Estimates for ideal, clean interfaces

the tetragonal Hf5Te4(100)/tetragonal BiOF(001) interface was studied in surrogate r2SCAN+rVV10 (remark: this method failed a lab check: work of separation), where its work of separation per unit area equals 0.66 J/m^2. the fcc Cu(100)/C49 HfGe2(021) interface was studied in surrogate r2SCAN+rVV10, where its work of separation per unit area equals 2.54 J/m^2. Within surrogate r2SCAN+rVV10, the hexagonal NbSe2(0001)/cubic SrSe(100) interface (remark: this method failed a lab check: work of separation) is found to have a work of separation per unit area of 0.45 J/m^2. the orthorhombic CoB(001)/rhombohedral TlBiTe2(0001) interface was studied in surrogate r2SCAN+rVV10 (remark: this method failed a lab check: work of separation), where its work of separation per unit area equals 0.9 J/m^2.